Properties predicted by machine learning for possibly hypothetical materials (not simulated directly):

crystal  space group  system  method  remark  midgap formation energy [eV]
RhPSe  P213  interstitial H, in the growth that favours it most  ML-r²SCAN with HSE06 band edges  further charges may be stable  1.78
tetragonal CuInSe2  I-42d, #122  Se interstitial (Se(i)), defect formation energy minimized over growth conditions  ML-r²SCAN with HSE06 band edges  further charges may be stable  1.92
orthorhombic NaW2O5(AsO4)  P212121, #19  O-site N (N(O)), defect formation energy minimized over growth conditions  ML-r²SCAN with HSE06 band edges  further charges may be stable  3.57
tetragonal Ag2MoS4  I-42m, #121  Ag-site Co (Co(Ag)), defect formation energy minimized over growth conditions  ML-r²SCAN+rVV10 with HSE06 band edges  further charges may be stable  0.85